Surrogate-model predictions for materials that may not exist (not calculations)

Q: What does ML-DFT-r2SCAN give for Be2Ge2PSb3 in C2?
A: The isotropic average of the lattice thermal conductivity tensor at 300 K without isotopic disorder (phonon Boltzmann equation, r2SCAN meta-GGA) is 33 W m⁻¹ K⁻¹.

Q: What does ML-DFT-r2SCAN give for Ba2GaGe3Mg4 in P-4m2?
A: The unscreened plasma frequency is 3.68 eV.